# Properties predicted by machine learning for materials that may not exist

formula  space group  method  result
Ir2HfZr  Cc  ML-DFT-r2SCAN  plasma frequency 3.08 eV
Sc4Se2C5  C2/m  ML-DFT-r2SCAN  plasma frequency 2.25 eV
Ti2Pt9Sn  P4/mmm  ML-DFT-r2SCAN  plasma frequency 1.91 eV
Ca2Ni3PdBi4  P-4m2, no. 115  ML-DFT-r2SCAN  plasma frequency 3.90 eV
Ba2Ru2Sn2Ag  C2/m, no. 12  ML-DFT-r2SCAN  plasma frequency 2.43 eV
Sc7Ti3Cu7C7N9  P-3, no. 147  ML-DFT-r2SCAN  plasma frequency 2.45 eV
Eu3YZnGa2AuN  R3m  ML-DFT-r2SCAN  plasma frequency 1.81 eV
Sr2Ru4P5  P-3m1, no. 164  ML-r2SCAN, from the Fermi surface  mean plasma frequency 3.04 eV
La2ZnC3Sb4  P-4m2  ML-DFT-r2SCAN  plasma frequency 4.73 eV
Sc5Al5ZnGaCo12  Cmmm, no. 65  ML-DFT-r2SCAN  plasma frequency 2.91 eV
La2RhPd  P4/mmm  ML-DFT-r2SCAN  plasma frequency 4.79 eV
LaInCuPt5Rh  P63/mmc, no. 194  ML-DFT-r2SCAN  plasma frequency 3.39 eV
Cu3Cd2Ga  R-3m, no. 166  ML-DFT-r2SCAN  plasma frequency 6.48 eV
Zr8Al4In5Sb5  Cm, no. 8  ML-DFT-r2SCAN  plasma frequency 2.45 eV
RhPt3Sb4  P2/m, no. 10  ML-DFT-r2SCAN  plasma energy in r2SCAN 5.85 eV
Mg3Ga3Ni17Sn16Pd2Ru3  I4mm  ML-DFT-r2SCAN  plasma frequency 3.22 eV